Surrogate-model predictions

[ML-predicted HSE06] 4H-SiC [P63mc], F on Si's site next to P on C's site: binding energy for (F_Si-P_C)[2+] formed from F_Si[+] + P_C[+] (isolated defects minus complex) = 1.18 eV